These calculated values have been blurred a little, so none is exact.

We consider Cl as an interstitial at the interface of In0.5Al0.5As on In0.5Ga0.5As(001) (1.44×10¹⁴ per cm²), for which the approximate HSE06 change in the band offsets of In0.5Al0.5As relative to In0.5Ga0.5As is 0.0 eV.
With exchange and correlation described by approximate r2SCAN, the change in the band offsets of InAs relative to GaSb for the InAs/GaSb(001) heterostructure with an interfacial Ga atom replaced by Al (impurity sheet density 0.66×10¹⁴ cm⁻²) is about -0.01 eV.
With exchange and correlation described by approximate HSE06, the band offset shift (Si0.75Ge0.25 − Si) for O (interstitial) at the boundary between the Si0.75Ge0.25 layer and the underlying Si(110) (impurity sheet density 1.19×10¹⁴ cm⁻²) (remark: the alloy is an ordered stand-in) is 0.0 eV.
For the change in band lineup (Ge minus Si0.25Ge0.75) of Sn_Ge or Sn_Si at the Ge/Si0.25Ge0.75(001) heterointerface (impurity sheet density 1.59×10¹⁴ cm⁻²) (remark: the alloy is an ordered stand-in), approximate r2SCAN yields -0.04 eV.
Estimated change in the band offsets of In0.5Al0.5As relative to InP for the chlorine interstitial at the interface between In0.5Al0.5As and the InP(001) substrate (impurity sheet density 1.43×10¹⁴ cm⁻²) (remark: a nearly equal site gives another shift) (approximate HSE06): about -0.1 eV.
Entry for Sn in place of Ge or Si at the interface of Si0.5Ge0.5 on Si(111) (1.95×10¹⁴ per cm²) (remark: the alloy is an ordered stand-in): approximate HSE06 band offset shift (Si0.5Ge0.5 − Si) = 0.00 eV.
Next is the AlAs/GaAs(001) heterostructure with an interfacial As atom replaced by Sb (impurity sheet density 0.78×10¹⁴ cm⁻²), where approximate r2SCAN puts the change in the band offsets of AlAs relative to GaAs at about 0.02 eV.
In approximate r2SCAN, the change in the band offsets of Al0.5Ga0.5As relative to GaAs associated with Sb in place of As at the interface of Al0.5Ga0.5As on GaAs(001) (0.78×10¹⁴ per cm²) is 0.0 eV.
Next is B substituting for Al or Ga at the Al0.25Ga0.75As/GaAs(001) interface (impurity sheet density 1.56×10¹⁴ cm⁻²), where approximate r2SCAN puts the change in the band offsets of Al0.25Ga0.75As relative to GaAs at 0.03 eV.
Modelling O as an interstitial at the interface of Si0.5Ge0.5 on Si(111) (1.95×10¹⁴ per cm²) (remark: the alloy is an ordered stand-in) with approximate r2SCAN, one finds that the band offset shift (Si0.5Ge0.5 − Si) is about -0.02 eV.
If approximate r2SCAN is used for the Al0.5Ga0.5As/GaAs(001) heterostructure with an interfacial As atom replaced by P (impurity sheet density 0.78×10¹⁴ cm⁻²), the resulting change in the band offsets of Al0.5Ga0.5As relative to GaAs is about -0.01 eV.
With approximate HSE06, the change in band lineup (Si minus Si0.75Ge0.25) for substitutional C on Ge or Si sites at the Si/Si0.75Ge0.25(001) heterointerface (impurity sheet density 1.66×10¹⁴ cm⁻²) (remark: the alloy is an ordered stand-in) is -0.01 eV.
As for Fe substituting for Al or Ga at the Al0.25Ga0.75As/GaAs(001) interface (impurity sheet density 1.56×10¹⁴ cm⁻²), the change in the band offsets of Al0.25Ga0.75As relative to GaAs with approximate HSE06 comes out at 0.00 eV.
